# Learned estimates of DFT results for known or invented materials (not calculations)

Within ML-r²SCAN, K4RbMg3F12 in Im-3m is found to have a formation energy per atom of -3.26 eV per atom.
Within ML-r²SCAN, Ga3NbTa2W18 in Cmmm is found to have a formation energy per atom of -0.01 eV per atom.